formula  symmetry  case  method  remark  result
SrSiN2  P21/c  Li-for-Sr substitution (LiSr)  ML-r2SCAN with HSE06 band edges  further charges may be stable  transition level above valence band (+1/0) 0.01 eV
Sc18AlCo3Ni6  Cm  -  ML-r2SCAN  -  shear modulus 28.4 GPa